Values estimated by a neural network for known or invented materials (not calculations)

Calculations on amorphous Si66Sc21Y13 oxide with ML-r²SCAN (remark: a learned potential made the glass) yield a predicted band gap including tail states of 4.5 eV.

Calculations on the (100) surface of Y2Mg9Si2Ge12Pt6 in Amm2 with ML-r²SCAN yield a work function of 4.2 eV.

With ML-r2SCAN+rVV10 and HSE06, we obtain for KGdTe3Se2 in P213 a static k value of 14.

Calculations on MgxZn1−xO (x = 0.25)/AlxGa1−xN (x = 0.6875) on GaN(0001) with ML-HSE06+SOC (remark: this method failed a lab check) yield a CBO (second layer − the first layer) of 0.9 eV.

With ML-r2SCAN with HSE06 band edges, we obtain for indium-site chromium in InAlP2 in #115 (remark: further charges may be stable) a (0/-1) charge transition level above the VBM of 1.3 eV.

Calculations on P63/mmc ZrNi3(10-10) on top of P-3m1 La2O2S(0001) with ML-r2SCAN+rVV10 with HSE06 band edges (remark: this method failed a lab check) yield an n-type SBH of 1.2 eV.

Calculations on magnesium-site iron in MgGa2SiN4 in #121 with ML-r2SCAN with HSE06 band edges (remark: further charges may be stable) yield a (+1/0) charge transition level above the VBM of 2.3 eV.

Calculations on amorphous W0.75Sr0.25 alloy with ML-r²SCAN (remark: a learned potential made the glass; the modulus is about 15% above a fully relaxed glass's) yield a Young modulus of 62 GPa.

With ML-r²SCAN, we obtain for HfPd2 in I41/amd a rigidity modulus of 49 GPa.

With ML-r²SCAN, we obtain for Cs6BaZn2O3F6 in #160 a heat of formation of -2.5 eV per atom.

Calculations on the Y2C/Ge(100) interface with ML-r2SCAN with HSE06 band edges (remark: this method failed a lab check) yield an n-type SBH of 0.2 eV.

With ML-r2SCAN and PBEsol+U, we obtain for GdYH2O2 in #115 an ε_inf of 4.8.